Output of a DFT surrogate for possibly hypothetical materials (not simulated directly).

formula; space group; system; method; remark; result
Te0.61As0.2Co0.19 glass; -; -; ML-r2SCAN+rVV10; a learned potential made the glass; E_form -0.01 eV/atom
In3Ti on an a-SiO2 substrate; -; -; ML-r2SCAN meta-GGA; "a learned potential made the glass; this method failed a lab check"; effective metal work function 4.14 eV
Al1 Au1 Cd2 Te4; #121; vacancy on the Al sublattice (V_{Al}); ML-r2SCAN+rVV10 with HSE06 band edges; further charges may be stable; charge-state transition level (0/-) referenced to the VBM 0.34 eV
Pt1 Zn12(101) slab; #139; -; ML-r2SCAN meta-GGA; -; surface energy 0.96 J m-2
Bi1 C1 Ge1 Sc4(001) slab; #63; -; ML-r2SCAN meta-GGA; -; surface energy 0.91 J m-2
N5 Ti4 Zn1; #43; -; ML-r2SCAN, quasi-harmonic to first order; -; α_V/3 at 300 K (r2SCAN) 8.4 ppm/°C
Zn(0001)/GeO2(0001) (quartz type); -; -; ML-r2SCAN+rVV10; this method failed a lab check; work of separation 0.33 J m-2
La2GaAlO6; R-3; -; ML-r2SCAN meta-GGA; -; optical dielectric constant 4.49